A fitted model's guesses.

Crystal, Symmetry, System, Functional, Remark, Donor level (0/+1) above Ev [eV]
sinoite (disilicon dinitride oxide), -, Fe substitutional on Si (FeSi), ML-HSE06 hybrid DFT, further charges may be stable, 0.29
NiF₂ (nickel fluoride), P4₂/mnm, F vacancy (VF), ML-DD-RSH-CAM, further charges may be stable, 5.54
SnCuLa₃Se₇, P6₃, Mg substitutional on Cu (MgCu), ML-r²SCAN+rVV10 with HSE06 band edges, further charges may be stable, 2.06
YN (yttrium nitride), Fm3̄m, S substitutional on N (SN), ML-r²SCAN with HSE06 band edges, further charges may be stable, 1.06
β-magnesium pyrovanadate, -, Mo substitutional on vanadium (Mo_V), ML-HSE06 hybrid DFT, further charges may be stable, 3.01
Ca4NdO(BO3)3, Cm, F on O's site, ML-HSE06 hybrid DFT, further charges may be stable; 4f levels left out, 5.39
Cu₄Be₅Ca₅P₄N₄, P1, N vacancy (VN), ML-r²SCAN with HSE06 band edges, further charges may be stable, 0.93
Ca5Ga6O14, Cmc21, Ho on Ca's site, ML-HSE06 hybrid DFT, further charges may be stable; 4f levels left out, 4.89
ZnGeAs2, I-42d, N on Ge's site, ML-r²SCAN with HSE06 band edges, further charges may be stable, 0.54
BaAs₂O₆, C2/c, Cr substitutional on As (CrAs), ML-r²SCAN with HSE06 band edges, further charges may be stable, 1.86
PdTe₂Se₆, Cmcm, S substitutional on Se (SSe), ML-r²SCAN with HSE06 band edges, further charges may be stable, 0.08
V₂InK₃O₈, P3̄m1, O self-interstitial (Oᵢ), ML-DD-RSH-CAM, further charges may be stable, 2.69
TiBeN₂, Pna2₁, vanadium substitutional on Be, ML-HSE06 hybrid DFT, further charges may be stable, 2.74
HgCd3Te4, P-4m2, Sn on Cd's site, ML-r²SCAN+rVV10 with HSE06 band edges, further charges may be stable, 0.86
In₉Ba₃Sb₁₀P, Pm, Sb antisite on the In site (SbIn), ML-r²SCAN+rVV10 with HSE06 band edges, further charges may be stable, 0.38
Mg₂CaSb₂, P3̄m1, Pt substitutional on Mg (PtMg), ML-r²SCAN+rVV10 with HSE06 band edges, further charges may be stable, 0.08
MnP₄ (manganese tetraphosphide), P1̄, H at an interstitial site (Hᵢ), ML-r²SCAN with HSE06 band edges, further charges may be stable, 0.93
Bi₂BaSi₃O₁₀, P2₁/m, Bi antisite on the Ba site (BiBa), ML-r²SCAN with HSE06 band edges, further charges may be stable, 3.41
CaGeO₃ (calcium metagermanate), Pnma, Dy substitutional on Ca (DyCa), ML-r²SCAN with HSE06 band edges, further charges may be stable; 4f levels left out, 3.89
ordered Cd₀.₂Zn₀.₈Se₀.₈S₀.₂, Imm2, Y substitutional on Cd (YCd), ML-HSE06 hybrid DFT, further charges may be stable, 2.29
BeCdTe₂, Pna2₁, Be self-interstitial (Beᵢ), ML-HSE06 hybrid DFT, further charges may be stable, 1.68
Sr3Ga2P4, C2/c, Ge on P's site, ML-HSE06 hybrid DFT, further charges may be stable, 0.12
Cs₂HgP₁₄PbAu₂, P1̄, Li at an interstitial site (Liᵢ), ML-HSE06 hybrid DFT, further charges may be stable, 1.46
Ag8As4S13, C2, S vacancy, ML-r²SCAN with HSE06 band edges, further charges may be stable, 0.34
ordered Mg₀.₅Zn₀.₅ReN₂, P3m1, Rh substitutional on Zn (RhZn), ML-r²SCAN with HSE06 band edges, further charges may be stable, 0.19
GaCaSr₂P₃, C2/m, Ge substitutional on P (GeP), ML-r²SCAN+rVV10 with HSE06 band edges, further charges may be stable, 0.11
ScVO₄ (scandium vanadate), Cmcm, Cr substitutional on vanadium (Cr_V), ML-DD-RSH-CAM, further charges may be stable, 2.33
ordered ZnTe₀.₇₅S₀.₂₅, R3m, S self-interstitial (Sᵢ), ML-HSE06 hybrid DFT, further charges may be stable, 0.01
CdHgSc₂Te₅, Cmc2₁, Sc antisite on the Cd site (ScCd), ML-r²SCAN+rVV10 with HSE06 band edges, further charges may be stable, 1.07
CaUO4, P63/mmc, La on Ca's site, ML-HSE06 hybrid DFT, further charges may be stable, 2.81
ReMgN₃, P2₁, N vacancy (VN), ML-r²SCAN with HSE06 band edges, further charges may be stable, 1.95
ordered Sn₀.₇₅Ge₀.₂₅O₂, Immm, H at an interstitial site (Hᵢ), ML-HSE06 hybrid DFT, further charges may be stable, 2.88